Estimated by a model fitted to DFT

At the ML-estimated HSE06 level, Ge on Si's site next to Si on Hf's site in hafnon (HfSiO4) shows a binding energy (positive if they attract) (Ge_Si(-2) + Si_Hf(-2) → Ge_Si–Si_Hf(-4)) of -0.32 eV. At the ML-HSE06 level, the S_O-F_i complex in alpha-Al2O3 (R-3c) shows a binding energy (positive if they attract) (Fermi level at the valence band's top) of 1.99 eV. At the ML-predicted HSE06 level, a complex of P at a N site and Re at a Ga site in wurtzite GaN (P63mc) shows a binding energy (positive if they attract) (P_N(0) + Re_Ga(0) → P_N–Re_Ga(0)) of 0.51 eV. According to surrogate HSE06, an extra Cl atom between lattice sites directly beside Ti at a site normally held by In in zinc-blende InP has a stabilization energy of the pair in Ti_In(+1) + Cl_i(-1) → Ti_In–Cl_i(0) of 0.74 eV. According to ML-HSE06, a single Nb atom replacing Zn next to one Fe atom in place of a host Zn atom in ZnTe (F-43m) has a binding energy (positive if they attract) (Fermi level at the conduction band's bottom) of 0.17 eV. According to ML-HSE06, a single Ag atom replacing Zr and Sc substituting for Zr side by side in monoclinic ZrO2 has a binding energy (positive if they attract) (Ag_Zr(0) + Sc_Zr(-1) → Ag_Zr–Sc_Zr(-1)) of 0.48 eV. According to ML-HSE06, the C_i-H_i pair in rutile SnO2 has a binding energy (Fermi level at mid-gap) of -0.86 eV. According to estimated HSE06, the Nb_Ga-Zn_Ga pair in zinc-blende GaSb (F-43m) has a charge-conserving binding energy for Nb_Ga(0) + Zn_Ga(-1) + h⁺ → Nb_Ga–Zn_Ga(0) of 0.04 eV. At the ML-estimated HSE06 level, Ti on Zr's site next to W on Hf's site in HfZrO4 (Pc) (an ordered alloy) shows a binding energy (positive if they attract) (Ti_Zr(-1) + W_Hf(0) → Ti_Zr–W_Hf(-1)) of 0.1 eV. According to ML-HSE06, C on O's site next to Sn on Sr's site in antiferrodistortive SrTiO3 has a fixed-charge binding energy (q = 0) of 1.29 eV. At the ML-HSE06 level, the nearest-neighbour pair of P occupying one C site and a single Li interstitial in diamond shows a neutral complex dissociation energy of 2.61 eV. According to surrogate HSE06, P on Ge's site next to Ru on Ge's site in diamond-cubic Ge has a binding energy associated with P_Ge(+1) + Ru_Ge(0) + e⁻ → P_Ge–Ru_Ge(0) of 0.44 eV. According to ML-estimated HSE06, Zn in place of one Mg atom paired with interstitial Na in rock-salt MgO has a charge-neutral pair binding energy of 1.02 eV. According to ML-HSE06, a Ge atom occupying a Ga site next to a Co_i interstitial in zinc-blende GaAs has a neutral binding energy of -0.18 eV. According to ML-estimated HSE06, sulfur on the oxygen site beside a La_Ge substitution in α-quartz GeO2 (P3121) has an energy gain upon La_Ge(0) + S_O(0) → La_Ge–S_O(0) of 1.48 eV. At the ML-HSE06 level, a complex of Ta at an Al site and Zr in place of one Al atom in wurtzite AlN shows an energy lowering upon pairing, Ta_Al(0) + Zr_Al(+1) → Ta_Al–Zr_Al(+1) of 0.84 eV. According to ML-predicted HSE06, the Zr_Hf-Co_i pair in ferroelectric orthorhombic HfO2 has an energy lowering upon pairing, Zr_Hf(-1) + Co_i(-1) → Zr_Hf–Co_i(-2) of 0.26 eV. At the estimated HSE06 level, the nearest-neighbour configuration of an extra Ni atom between lattice sites and Ga substituting for Al in zinc-blende AlAs (F-43m) shows a charge-conserving binding energy for Ga_Al(0) + Ni_i(+2) → Ga_Al–Ni_i(+2) of 0.05 eV. At the ML-estimated HSE06 level, the Li_Ga-N_i pair in zinc-blende GaP (F-43m) shows a reaction energy gain for Li_Ga(0) + N_i(+1) → Li_Ga–N_i(+1) of 1.68 eV. According to ML-predicted HSE06, the nearest-neighbour pair of Ga at a site normally held by Ca and W occupying one Ca site in CaF2 (Fm-3m) has a binding energy for all-neutral constituents of 1.23 eV. At the surrogate HSE06 level, Cl on N's site next to Cl on N's site in BN (F-43m) shows a Fermi-level-dependent binding energy at the valence band's top of -2.33 eV. At the surrogate HSE06 level, a single H interstitial directly beside one Mn atom in an interstitial position in silicon shows a binding energy with the Fermi level at mid-gap of 1.55 eV. At the ML-estimated HSE06 level, the nearest-neighbour pair of the Ti-on-Si substitution and a single Co interstitial in 4H-SiC shows a binding energy at E_F = the conduction band's bottom of 0.98 eV. According to ML-predicted HSE06, the first-neighbour pair formed by a vacant S site and one Na atom in place of a host Mo atom in molybdenite (MoS2) (P63/mmc) has a complex binding energy for total charge 0 of 1.68 eV. According to ML-predicted HSE06, Ag at a site normally held by Al next to N substituting for O in rhombohedral LaAlO3 has a defect-pair binding energy for Ag_Al(-2) + N_O(+3) → Ag_Al–N_O(+1) of 1.95 eV. According to surrogate HSE06, C on Si's site next to K on Si's site in β-Si3N4 (P63/m) has a binding energy with the Fermi level at the conduction band's bottom of -1.17 eV. At the ML-estimated HSE06 level, a defect pair of a Ca substitutional on W and an interstitial vanadium atom in 2H-tungsten(IV) selenide shows a binding energy of the complex (isolated defects minus complex) for Fermi level at the valence band maximum of 1.14 eV. At the ML-HSE06 level, a nearest-neighbor pair of a Na atom at an interstitial site and N on the O site in bixbyite Y2O3 shows a binding energy (positive if they attract) (N_O(+2) + Na_i(+1) → N_O–Na_i(+3)) of -0.45 eV. According to ML-estimated HSE06, silver at a silicon site paired with a beryllium interstitial in Si2N2O (Cmc21) has a binding energy (positive if they attract) (Ag_Si(-2) + Be_i(+2) → Ag_Si–Be_i(0)) of 3.72 eV. According to surrogate HSE06, the nearest-neighbour configuration of the Cr_i defect and the N_S substitutional defect in 2H-WS2 (P63/mmc) has a stabilization energy of the pair in N_S(-1) + Cr_i(+2) → N_S–Cr_i(+1) of 1.52 eV. At the ML-estimated HSE06 level, Lu on Si's site next to interstitial H in α-quartz SiO2 shows an energy released by the reaction Lu_Si(-1) + H_i(-1) → Lu_Si–H_i(-2) of -0.48 eV. At the surrogate HSE06 level, the nearest-neighbour pair of an interstitial Be atom and C at an interstitial site in cuprite Cu2O shows a reaction energy gain for Be_i(+1) + C_i(-1) → Be_i–C_i(0) of 2.69 eV.